Calculated results with some random noise added

crystal & symmetry & system & theory & complex binding energy (positive = bound) for neutral defects [eV] \\
\hline
germanium-I & - & Al_{Ge}–In_{Ge} complex & approximate HSE06 & -0.08 \\
MgO & Fm-3m & N on O's site next to Na on Mg's site & approximate HSE06 & 0.89 \\